According to ML-r2SCAN+rVV10, the Co(0001)–SrF2(110) interface (remark: this method failed a lab check) has a W_sep of 0.50 J/m^2.
At the ML-r2SCAN with HSE06 band edges level, the V3Si/4H-SiC(0001) interface (remark: this method failed a lab check) shows a Schottky barrier to the conduction band of 0.93 eV.
According to ML-DFT (r2SCAN), La2Ni4AlZn3 in P-4m2 has a shear modulus G of 20.4 GPa.
According to ML-DFT (r2SCAN), TiAgAu in C2/m has a predicted bandgap of 0.00 eV.